Ni4AlGe (Pmc21), Ge and Al on each other's sites, charge: 0 | ML-r²SCAN | energy required to interchange two atoms on nearby lattice sites 0.45 eV